Task: estimate the ML-r²SCAN+rVV10 result for C22H26VF6N6O2Ge [No. 2].
Answer: enthalpy of formation -0.46 eV/atom